Estimates, from a fitted model

Each compound, then its ML-estimated formation enthalpy [eV/atom]
MgSr3Cd3Sn3 is -0.48
Li3ScF6 is -3.63
Ba5Ge2Pb3O15 is -2.18
cubic Rb0.85Cs0.15Cl (Fm-3m, no. 225) is -2.24
TiMn is -0.27
Fe0.98Mn0.02S1.33 is -0.57
CdIr2 is 0.11
Ag2BeF4 is -2.14
LuGa is -0.67
Ba3SnF8 is -3.68
HSO2 is -1.01
HgP is -0.02
Sr2Sc2O5 is -3.57
GdTmO3 is -3.87
CrAs2 is -0.22
Fe2Si3 is -0.34
cubic Pm2S3 (Im-3m, no. 229) is -2.35
rhombohedral Zn7P6 (R-3m, no. 166) is -0.31
VS2O6 is -1.65
SbRe2 is 0.11
Ca4KB3S9 is -1.52
Fe4Sb3 is -0.04
SrBiF5 is -3.15
Tm2Pb2O7 is -2.35